crystal, symmetry, case, functional, remark, result
hexagonal Al1 Se3 Tl3, P63/m, -, ML-HSE06 hybrid DFT, -, formation energy per atom -0.62 eV per atom
tetragonal Ca2 Cl2 Cu3 O4, I4/mmm, -, ML-r2SCAN meta-GGA, -, effective mass (holes) 0.98 m_0
P4/nmm BiOI(001) on I-42d CuInS2(110), -, -, ML-r2SCAN+rVV10, this method failed a lab check, work of separation 0.24 J/m2
monoclinic Bi1 Mg3 Zn1, P21/m, -, ML-r2SCAN meta-GGA, -, estimated band gap 0.00 eV
trigonal Ac1 Ag1 Te2, P3m1, (01-11) surface plane, ML-r2SCAN+rVV10, -, surface formation energy 0.44 J/m2
cubic Pt1 Sb1 Sc1, F-43m, "O-on-Sb substitution, optimal growth conditions for forming the defect", ML-r2SCAN with HSE06 band edges, further charges may be stable, formation energy ΔE_f with the Fermi level at the center of the bandgap 4.56 eV
"a-SiO2/(Cs,C)O_x/a-HfO2 (Cs:C = 75:25 in the interlayer)", -, -, ML-r2SCAN meta-GGA, a learned potential made the glass; this method failed a lab check; the HfO2 is largely crystalline, Vth change -1.973 V
rhombohedral Co9 Ti2 Y1, R-3m, -, ML-r2SCAN meta-GGA, -, estimated band gap 0.00 eV
W(110) bonded to sinoite-structured Si2N2O(010), -, -, ML-r2SCAN+rVV10, this method failed a lab check, work of separation 2.84 J/m2
orthorhombic Ac1 K3 O6 Y2, C2221, -, ML-r2SCAN meta-GGA, -, electron effective mass 0.58 m_0
trigonal Pd6 Sc2 Si1 Sn1 Zr1, P-3m1, -, ML-r2SCAN meta-GGA, -, ħω_p 3.53 eV
monoclinic Br4 Li1 Y1, P2/c, (010) surface plane, ML-r2SCAN meta-GGA, -, surface formation energy 0.11 J/m2
rhombohedral Ti3C2H2, R-3m, -, ML-r2SCAN meta-GGA, -, estimated band gap 0.00 eV
monoclinic Ba2 Ge1 S2 Te2, P21/m, -, ML-r2SCAN+rVV10, -, electron effective mass 0.49 m_0
tetragonal Dy4 Mg1 Ni2 Sb10, P-4m2, -, ML-r2SCAN+rVV10, -, direction-averaged coefficient of linear thermal expansion (CLTE) at 300 K 12.6 ppm/K
monoclinic Al4 Sb2 Se1 Te2, Cc, Mg-on-Al substitution, "an ML model of the study of a defect (r2SCAN+rVV10, against HSE06's band edges)", further charges may be stable, "defect formation energy (DFE) with E_F at the center of the band gap, under defect-favoring growth conditions 0.66 eV"
amorphous 39.9Al2O3–39.2SiO2–21TiO2 (mol%), -, -, ML-r2SCAN meta-GGA, a learned potential made the glass, energy of formation -3.06 eV per atom
triclinic Cu4 Mg2 O21 Ta6, P1, -, ML-HSE06 hybrid DFT, -, estimated band gap 3.48 eV
cubic Co2 Mn1 W1, Fm-3m, (211) surface plane, an ML model of the study of adsorption in HSE06 (starting from r2SCAN's structures), -, F adsorption energy (HSE06) -1.59 eV
cubic Ag1 Cl3 Eu1, Pa-3, -, ML-HSE06 hybrid DFT, -, high-frequency relative permittivity 3.38
YNi on GaN(0001), -, -, ML-r2SCAN with HSE06 band edges, this method failed a lab check, E_c − E_F at the interface 0.75 eV
cubic indium, Fd-3m, dilute Si dopant, ML-r2SCAN meta-GGA, -, ΔH_sol (elemental solute reference) 1.14 eV
monoclinic Cu2 Hg1 S2 Si1 Te2, C2, Li-on-Hg substitution, ML-HSE06 hybrid DFT, further charges may be stable, (0/−) acceptor level above the valence band 0.04 eV
Zn(0001) bonded to scheelite-structured BaWO4(001), -, -, ML-r2SCAN+rVV10, this method failed a lab check, work of separation 0.40 J/m2